# Output of a DFT surrogate for materials that may not exist

ML-r2SCAN + SOC gives CsNaSnSeS2 in C2/m a spin-splitting coefficient α_CB of 0.0000 eV Å.

ML-r2SCAN + SOC predicts that Ga8Te2Pd2S9 in P2_1, No. 4 has a spin-splitting coefficient α_CB of 0.2304 eV Å.

ML-r2SCAN + SOC gives CaRh2GeO6 in P-1, No. 2 a spin-splitting coefficient α_CB of 0.0000 eV Å.

ML-r2SCAN + SOC gives Ba3(MoO2)2(As2O7)(AsO4)2 in R-3m, No. 166 a spin-splitting coefficient α_CB of 0.0000 eV Å.

ML-r2SCAN + SOC gives ordered Ge0.0625Si0.9375 in P1, No. 1 a spin-splitting coefficient α_CB of 0.0478 eV Å.

ML-r2SCAN + SOC gives Rb2H2SiP4O14 in P-1, No. 2 a spin-splitting coefficient α_CB of 0.0000 eV Å.

ML-r2SCAN + SOC gives C7H9N2Si4Se in P2_1, No. 4 a spin-splitting coefficient α_CB of 0.0707 eV Å.

ML-r2SCAN + SOC gives LaTa7O19 (lanthanum tantalum oxide) in P-6c2, No. 188 a spin-splitting coefficient α_CB of 0.2736 eV Å.

ML-r2SCAN + SOC predicts that HfOS in P4/nmm, No. 129 has a spin-splitting coefficient α_CB of 0.0000 eV Å.

ML-r2SCAN + SOC gives ordered K0.5Na0.5PbCl3 in R3, No. 146 a spin-splitting coefficient α_CB of 1.1718 eV Å.

ML-r2SCAN + SOC predicts that Ca2GeSe3 in Immm, No. 71 has a spin-splitting coefficient α_CB of 0.0000 eV Å.

ML-r2SCAN + SOC gives RbHfF5 in P-1 a spin-splitting coefficient α_CB of 0.0000 eV Å.